Please note that all values here are machine-learned estimates of the indicated method's results, not actual calculations or measurements. Some random noise has been added.

The entry for the Rh(111)/rock salt-type VN(001) interface with Si at 1/4 monolayer coverage (remark: not checked against measurements) records the ML-r2SCAN relaxed film-substrate work of separation as 1.5 J/m2.
Applied to P occupying one Si site at the AgZn/Si(111) interface (remark: an idealized interface), ML-r2SCAN gives the dopant segregation energy (best interface site relative to the semiconductor interior, negative if the interface is preferred) as -0.9 eV.
Entry for the O vacancy and Mo substituting for Ti side by side in TiO2 (P42/mnm): ML-HSE06 neutral-pair binding energy (positive when the pair is more stable than its separate neutral parts) = 1.2 eV.
ML-r2SCAN segregation energy (negative when the best interface site is more stable than a site inside the semiconductor) for an extra vanadium atom between lattice sites at the interface between NbGe2 and Si(111) (remark: an idealized interface): about -2.30 eV.
The ML-HSE06 value of the association energy (energy released on pairing, with all species neutral) for the nearest-neighbour configuration of the F interstitial and Sr occupying one Ge site in Ge is about 2.0 eV.
The ML-HSE06 result for the pair binding energy of W substituting for Ge immediately neighbouring the Ni interstitial in SiGe (remark: all defects neutral) is 2.25 eV.
The pair binding energy that ML-HSE06 assigns to a single W adatom directly beside one Mn atom adsorbed on the sheet in monolayer MoSe2 (remark: all defects neutral) is 2.3 eV.
Applied to a defect pair in zinc-blende GaAs with the C-on-As substitution next to an extra Nb atom between lattice sites, ML-HSE06 gives the defect-pair binding energy (all species neutral, positive for attraction) as about 1.41 eV.
For the pairwise binding energy of B at an interstitial site and interstitial Zr in adjacent positions in the germanium lattice (remark: all defects neutral), ML-HSE06 yields 2.2 eV.
The ML-HSE06 prediction for the pair binding strength (energy by which the neutral pair lies below its separate neutral constituents) of Y on the Zn sublattice directly beside Co substituting for Zn in zinc-blende ZnTe is 1.2 eV.
